Surrogate-model predictions

Within ML-estimated hybrid DFT (HSE06), a W_Zr-Cu_i pair in monoclinic zirconium dioxide (remark: shallow levels aren't counted) is found to have an E(+4/+3) - E_VBM of 1.79 eV.

A K_Ce-H_i pair in ceria (cerium dioxide) (Fm-3m) was studied in ML-estimated hybrid DFT (HSE06) (remark: shallow levels aren't counted), where its E(+1/0) - E_VBM equals 0.59 eV.

A Be_C-O_C pair in 4H-silicon carbide was studied in ML-predicted hybrid DFT (HSE06) (remark: shallow levels aren't counted), where its E(0/-1) - E_VBM equals 2.96 eV.

A B_Al-W_Al pair in aluminum nitride was studied in surrogate hybrid DFT (HSE06) (remark: shallow levels aren't counted), where its E(+2/+1) - E_VBM equals 2.53 eV.

Within ML-predicted hybrid DFT (HSE06), a Sn_Hf-N_i pair in baddeleyite-type hafnia (remark: shallow levels aren't counted) is found to have an E(-3/-5) - E_VBM of 5.12 eV.

Within ML-estimated hybrid DFT (HSE06), a Lu_Ga-N_i pair in beta-gallium(III) oxide (C2/m) (remark: shallow levels aren't counted) is found to have an E(0/-1) - E_VBM of 2.68 eV.

Sr on the Si site next to a vanadium interstitial defect in orthorhombic disilicon dinitride oxide (Cmc2_1) was studied in estimated hybrid DFT (HSE06) (remark: shallow levels aren't counted), where its E(+1/0) - E_VBM equals 2.2 eV.

Mg on Ga's site next to a vacancy of Ga in wurtzite GaN (P63mc) was studied in estimated hybrid DFT (HSE06) (remark: shallow levels aren't counted), where its E(-3/-4) - E_VBM equals 2.92 eV.

Within surrogate hybrid DFT (HSE06), B on Ti's site next to Te on O's site in rutile TiO2 (P42/mnm) (remark: shallow levels aren't counted) is found to have an E(+1/-1) - E_VBM of 1.65 eV.

Within ML-predicted hybrid DFT (HSE06), a Mn_Mg-Ti_Mg pair in magnesia (remark: shallow levels aren't counted) is found to have an E(+4/+3) - E_VBM of 0.64 eV.

C on O's site next to Cd on Al's site in α-Al2O3 (R-3c) was studied in estimated hybrid DFT (HSE06) (remark: shallow levels aren't counted), where its E(-2/-3) - E_VBM equals 5.31 eV.

In on Hf's site next to interstitial C in HfZrO4 (Pc) (an ordered alloy) was studied in ML-estimated hybrid DFT (HSE06) (remark: shallow levels aren't counted), where its E(0/-1) - E_VBM equals 3.33 eV.

An As_Si-P_Si pair in zircon-type hafnium orthosilicate was studied in ML-hybrid DFT (HSE06) (remark: shallow levels aren't counted), where its E(-4/-6) - E_VBM equals 7.18 eV.

Within surrogate hybrid DFT (HSE06), a C_Ge-Te_Ge pair in germanium (remark: shallow levels aren't counted) is found to have an E(+2/+1) - E_VBM of 0.37 eV.

A Mg_Ga-V_Ga pair in gallium(III) phosphide was studied in ML-estimated hybrid DFT (HSE06) (remark: shallow levels aren't counted), where its E(-2/-3) - E_VBM equals 1.18 eV.